Compound & Space group & System & Method & Remark & Result \\
\hline
Mg$_{8}$Ra$_{2}$Ba$_{14}$Se$_{21}$S$_{3}$ & No. 62 & - & ML-DFT-HSE06 & - & predicted bandgap energy 2.95 eV \\
amorphous Ge19As40Te41 & - & - & ML-r2SCAN with HSE06's shift & a learned potential made the glass; this method failed a lab check & predicted Tauc gap 0.67 eV \\
PrRbO$_{2}$ & No. 14 & V$_{O}$ & ML-DD-RSH-CAM & further charges may be stable; 4f levels left out & (-1/0) defect level above the top of the valence band 5.72 eV \\
InPtBa$_{2}$ & No. 38 & - & ML-r2SCAN+rVV10 & - & ΔE$_{f}$ -0.64 eV/atom \\
Bi$_{2}$Te$_{3}$ (100) surface & No. 12 & from the bulk band edges & ML-DFT-HSE06 & - & E$_{vac}$ − E$_{VBM}$ 5.17 eV \\
Te$_{6}$O$_{11}$F$_{2}$ & No. 63 & - & ML-DFT-HSE06 & - & predicted bandgap energy 4.46 eV \\
Ag$_{3}$Cu$_{2}$Ga$_{28}$La$_{12}$Ca$_{3}$ (221) surface & No. 123 & - & ML-DFT-r2SCAN & - & WF 3.45 eV \\
HfTl$_{2}$Se$_{3}$ & No. 11 & Br$_{Se}$, at the defect's most favorable μ limit & ML-r2SCAN+rVV10 with HSE06 band edges & further charges may be stable & formation energy with the Fermi level at midgap 0.30 eV \\
W$_{10}$Nb$_{5}$S$_{3}$O$_{2}$ & No. 1 & - & ML-DFT-r2SCAN & - & predicted bandgap energy 0.00 eV \\
Mn & No. 191 & isolated In impurity & ML-DFT-r2SCAN & - & enthalpy of solution from the pure element -0.01 eV \\
Pr9CdIn2Sn3Os3 & Cmce & (100) surface & ML-DFT-r2SCAN & - & specific surface energy 0.90 J m⁻² \\
Ge (110)–Ca$_{3}$Au interface & - & - & ML-r2SCAN with HSE06 band edges & this method failed a lab check & n-type Schottky barrier 0.57 eV \\
Co(0001) on KTaO3(110) (cubic perovskite structure) & - & - & ML-r2SCAN+rVV10 with HSE06 band edges & - & n-type Schottky barrier -0.26 eV \\
V$_{2}$BaK$_{4}$S$_{8}$ & No. 72 & - & ML-r2SCAN+rVV10 & - & average electron effective mass 3.1 m_0 \\
Mn$_{8}$Si$_{2}$Ge & No. 164 & - & ML-DFT-PBEsol & - & intrinsic resistivity at 300 K 104 μΩ-cm \\
a-Ta$_{0.5}$Ti$_{0.41}$Al$_{0.09}$O$_{2.205}$ & - & - & ML-r2SCAN+rVV10 & a learned potential made the glass & density ρ 6.02 g cm⁻³ \\